Al9Ni2Pt4Rh39 (Amm2)
functional: ML-r2SCAN
predicted bandgap energy: 0.00 eV